Estimates for ideal, clean interfaces

orthorhombic Bi2TeO5(100)/cubic Si(100) interface / ML-predicted r²SCAN+rVV10 / ideal work of separation (W_sep) 1.57 J m⁻²
cubic V3Si(111)/anti-Ruddlesden–Popper Ca4Bi2O(001) interface / ML-predicted r²SCAN+rVV10 (remark: this method failed a lab check: work of separation) / ideal work of separation (W_sep) 1.38 J m⁻²
η′-Cu6Sn5(110)/C40 NbGe2(0001) interface / ML-predicted r²SCAN+rVV10 / ideal work of separation (W_sep) 2.33 J m⁻²
Cmcm Hf3AlN(001) on Fd-3m Si(111) / ML-predicted r²SCAN+rVV10 (remark: this method failed a lab check: work of separation) / ideal work of separation (W_sep) 2.98 J m⁻²